Machine-learning estimates, not calculations

According to ML-predicted r2SCAN+rVV10, monoclinic HfO2(11-1) covered by tetragonal WSi2(001) (remark: this method failed a lab check: work of separation) has an ideal work of separation (W_sep) of 1.75 J/m2.
At the ML-predicted r2SCAN+rVV10 level, cubic GaSb(111)B covered by trigonal Mg4Ta2O9(0001) shows an ideal work of separation (W_sep) of 1.01 J/m2.
According to ML-predicted r2SCAN+rVV10, hexagonal HfB2(11-20) covered by tetragonal Ti3Ge(101) has an ideal work of separation (W_sep) of 4.26 J/m2.
At the ML-predicted r2SCAN+rVV10 level, Fm-3m Co(100) on Fm-3m Ir2P(100) shows an ideal work of separation (W_sep) of 4.79 J/m2.
According to ML-predicted r2SCAN+rVV10, hexagonal InGaO3(0001) covered by tetragonal BaMoO4(001) has an ideal work of separation (W_sep) of 0.66 J/m2.
According to ML-predicted r2SCAN+rVV10, perovskite Ti3AlN(110) covered by orthorhombic CaTi2O4(001) has an ideal work of separation (W_sep) of 2.87 J/m2.
According to ML-predicted r2SCAN+rVV10, Fm-3m Au(110) on Fm-3m NbN(100) has an ideal work of separation (W_sep) of 1.77 J/m2.
According to ML-predicted r2SCAN+rVV10, trigonal CaMg2N2(0001) covered by trigonal Ti2O(01-11) (remark: this method failed a lab check: work of separation) has an ideal work of separation (W_sep) of 1.19 J/m2.
According to ML-predicted r2SCAN+rVV10, hexagonal NdGa2(0001) covered by L10 NbIr(100) has an ideal work of separation (W_sep) of 4.25 J/m2.
At the ML-predicted r2SCAN+rVV10 level, tetragonal Hf2Ge(211) covered by hexagonal VB2(10-12) shows an ideal work of separation (W_sep) of 4.21 J/m2.
At the ML-predicted r2SCAN+rVV10 level, tetragonal Nb5Se4(110) covered by orthorhombic Y4C5(010) shows an ideal work of separation (W_sep) of 2.01 J/m2.
At the ML-predicted r2SCAN+rVV10 level, I4/mmm MoSi2(101) on P63/mmc Ru(10-10) shows an ideal work of separation (W_sep) of 5.1 J/m2.
At the ML-predicted r2SCAN+rVV10 level, Fd-3m LaMg2(100) on P-3m1 Ag2F(01-11) shows an ideal work of separation (W_sep) of 3.21 J/m2.
At the ML-predicted r2SCAN+rVV10 level, the ZnF2(100) (rutile type)–Pd(111) interface (remark: this method has passed no lab check, and failed one on pairs that react) shows a separation work of 0.57 J/m2.
At the ML-predicted r2SCAN+rVV10 level, Cd(0001) on NiSi2(111) (fluorite structure) (remark: this method has passed no lab check, and failed one on pairs that react) shows a separation work of 1.29 J/m2.
According to ML-predicted r2SCAN+rVV10, I4/mmm NbGa3(001) on Pnma BaCO3(101) (remark: this method failed a lab check: work of separation) has an ideal work of separation (W_sep) of 0.6 J/m2.